{"formula": "Ca4Y21Hf3Cu16", "sg": "C2/m", "xc": "ML-r2SCAN", "small-sphere absorption in water over the 400–700 nm range [μm²/μm³]": 26}
{"formula": "Sc2Pd9Sb", "sg": "P4/mmm", "xc": "ML-r2SCAN", "small-sphere absorption in water over the 400–700 nm range [μm²/μm³]": 11}
{"formula": "platinum diarsenide", "sg": "Fm-3m", "xc": "ML-r2SCAN", "small-sphere absorption in water over the 400–700 nm range [μm²/μm³]": 7.8}
{"formula": "CaV2Al9", "sg": "I4_1/amd", "xc": "ML-r2SCAN", "small-sphere absorption in water over the 400–700 nm range [μm²/μm³]": 11}
{"formula": "La5Ni2Au2", "sg": "Cmce", "xc": "ML-r2SCAN", "small-sphere absorption in water over the 400–700 nm range [μm²/μm³]": 21}
{"formula": "YPtGe", "sg": "Imm2", "xc": "ML-r2SCAN", "small-sphere absorption in water over the 400–700 nm range [μm²/μm³]": 14}
{"formula": "TiZn2Bi3", "sg": "Cmmm", "xc": "ML-r2SCAN+rVV10", "small-sphere absorption in water over the 400–700 nm range [μm²/μm³]": 10}
{"formula": "V4RuRh4", "sg": "I4/mmm", "xc": "ML-r2SCAN", "small-sphere absorption in water over the 400–700 nm range [μm²/μm³]": 6.6}